SiSnGe6 (I4/mcm)
functional: ML-r2SCAN meta-GGA
estimated VBM–CBM gap: 0.00 eV